These calculated values have been blurred a little, so none is exact.

Note that the approximate r2SCAN meta-GGA transition level above valence band (+1/0) for a Sn-for-Ge substitution next to a Si monovacancy (Sn_Ge–V_Si) in zinc-blende SiGe (alloy in an ordered configuration) is about 0.4 eV.
The approximate r2SCAN meta-GGA result for the migration barrier (in all three dimensions) of Ag_i diffusion in Sc2O3 (No. 206, bixbyite, q = +1) is 1.11 eV.
Using approximate r2SCAN with HSE06 band edges, we find that the electron barrier for Tm on GaN(000-1) (remark: this method failed its lab check; 4f levels left out) is 0.44 eV.
Property: lowest energy found relative to the nearest pair (charge +1, 3.75 Å apart); system: an Y-for-Zr substitution next to an O monovacancy (Y_Zr–V_O) in monoclinic ZrO2; approximate r2SCAN meta-GGA value: about 0.31 eV.
The approximate r2SCAN+rVV10 value of the work of separation for a film of cubic ScAuSn(110) on tetragonal Ga2AsP(100) [zincblende (110)] is 1.59 J/m².
In this work, the metastable transition level below conduction band (-1/-2) for B on Si's site next to Si on N's site in β-Si3N4 (P63/m) (remark: B_Si–Si_N(-2) can rearrange into a lower defect; B_Si–Si_N can rearrange into a lower defect) at the approximate HSE06 hybrid DFT level is about 2.0 eV.
In this work, the valence offset (film less substrate) for F-43m AlAs(110) on R-3m BaGeF6(11-20) at the approximate r2SCAN+rVV10 with HSE06 band edges level is 6.17 eV.
The approximate r2SCAN meta-GGA segregation energy (from the interior of Si) for the Si0.5Ge0.5/Si(111) heterostructure with an interfacial Ge or Si atom replaced by Zn (0.65 x 10^14 cm^-2) (remark: the alloy is an ordered stand-in) is about -0.5 eV.
